Surrogate-model predictions

CaF2 (Fm-3m), vanadium migration by the interstitial mechanism, fluorite-type, charge 0 by estimated DFT-HSE06 → migration barrier 1.31 eV
LaAlO3 (R-3c), interstitially diffusing Ba carrying total charge +2, rhombohedral by ML-r2SCAN → energy barrier for diffusion (excluding formation) 1.68 eV
Y2O3 (Ia-3), Hf migration by the interstitial mechanism, bixbyite, charge +2 by ML-HSE06 → long-range migration barrier 2.06 eV
4H-SiC, Cu interstitial carrying total charge +2 by estimated HSE06 → migration barrier 1.77 eV
garnet Y3Al5O12, Ta_int with charge +3 by ML-estimated r2SCAN → energy barrier for diffusion (excluding formation) 1.29 eV
Sc2O3 (Ia-3), arsenic hopping via vacancies, bixbyite, on O's site, paired with a vacancy of O, charge -1 by surrogate r2SCAN → migration enthalpy 3.07 eV
ZnSe (F-43m), F(Se) diffusing via V(Se), q = +3, zinc-blende by ML-predicted r2SCAN → hopping barrier for long-range diffusion 1.59 eV
Ga2O3, Ta on interstitial sites [+1], β-phase by ML-predicted HSE06 → kinetic barrier to long-range diffusion 1.26 eV
wurtzite AlN, Be atom at an interstitial site with charge 0 by ML-estimated r2SCAN → kinetic barrier to long-range diffusion 1.22 eV
rutile SnO2, Ge in interstitial configuration, q = 0 by ML-estimated HSE06 → hopping barrier for long-range diffusion 0.68 eV
rutile TiO2, Fe on interstitial sites in the +2 charge state by estimated r2SCAN → rate-limiting migration barrier 0.95 eV
TiC, Re_C bound to a nearest-neighbour C vacancy, rock-salt by ML-r2SCAN → kinetic barrier to long-range diffusion 4.6 eV
CdTe, Co_i in the 0 charge state, zinc-blende by ML-HSE06 → kinetic barrier to long-range diffusion 0.35 eV
ZnO (P63mc), Re on Zn moving with a neighbouring V_Zn [0], wurtzite by ML-predicted r2SCAN → activation energy for migration 1.91 eV
Al2O3 (R-3c), +3 state of interstitially diffusing As, corundum by ML-estimated HSE06 → kinetic barrier to long-range diffusion 2.91 eV
C, As interstitial, q = 0, diamond-cubic by ML-estimated HSE06 → migration barrier 4.36 eV
Si, interstitial Sc atom [+1], diamond-cubic by estimated HSE06 → activation energy for migration 1.64 eV
TiN (Fm-3m), Si migration by the vacancy mechanism, rock-salt, on N's site, paired with a vacancy of N by ML-estimated r2SCAN → migration barrier 3.93 eV
Ge (Fd-3m), O migration by the vacancy mechanism, diamond-cubic, on Ge's site, paired with a vacancy of Ge, charge -2 by ML-r2SCAN → kinetic barrier to long-range diffusion 1.22 eV
ZnS (F-43m), 0 state of diffusing Ti interstitials, zinc-blende by ML-estimated HSE06 → activation energy for migration 1.11 eV
rutile GeO2, +1 state of Cr on interstitial sites by ML-predicted HSE06 → diffusion barrier 0.57 eV
crystalline InGaZnO4, with Ga and Zn ordered in rows, H interstitial, q = -1 by estimated r2SCAN → diffusion barrier 0.92 eV
GaSb (F-43m), S migration by the interstitial mechanism, zinc-blende, charge -2 by ML-predicted HSE06 → migration barrier 1.24 eV
BN (P63/mmc), Cr on interstitial sites [0], hexagonal by ML-predicted HSE06 → migration enthalpy 0.27 eV
tetragonal ZrO2, Al_Zr with a neighbouring V_Zr [-5] by ML-estimated r2SCAN → hopping barrier for long-range diffusion 2.57 eV
SiO2 (P3221), I hopping via vacancies, α-quartz, on O's site, paired with a vacancy of O, charge -1 by ML-predicted HSE06 → migration enthalpy 5.14 eV